Estimates, from a fitted model

# ML-estimated Debye temperature [K]; ML-estimated elastic modulus [GPa]; ML-estimated rigidity modulus [gigapascals]; ML-estimated highest phonon frequency [cm⁻¹]; ML-estimated bulk modulus [GPa]
Hf0.96Ta0.04 = 225 134 51 138 108
Ba0.3K0.7SbO3 = 481 170 69 772 119
HoP12Ru4 = 560 248 102 509 181
ErPd2Bi2 = 159 65 22.6 183 88
Re0.56Mo0.44 = 374 354 133 235 320
Ca5V3B2 (P4/mbm, no. 127) = 287 45.9 18.7 511 39.2
MgRh3 = 368 208 79 272 180
Mg2Rb7V3F26 = 271 39.9 15.7 685 28.6
NbAgGe = 330 174 65 270 146
Pd0.1Rh0.9 = 440 321 127 241 252
LiCuGe2 = 320 82 31.8 358 68
Mn0.98Zr0.02As = 290 95 37.7 247 36.6
P4Lu2O = 307 116 45.9 573 97
Os0.78Ir0.22 = 450 628 257 209 391
Cu3PN = 302 111 43.5 683 118
GdO2As2 = 295 96 39.2 602 77
SrGa3Cu = 305 94 37.4 212 64
KVAs2O8 = 346 61 24.4 1038 34.4
HfZrScTaMn = 237 112 42.0 255 105
Si4P2S = 460 95 39.6 546 55
CuIr2Te3.9S0.1 = 160 66 24.9 242 83
Zr2AlN = 537 244 99 524 157
Al4Co7As6 = 395 180 70 390 136
gallium(I) chloride = 192 24.6 9.7 193 17.6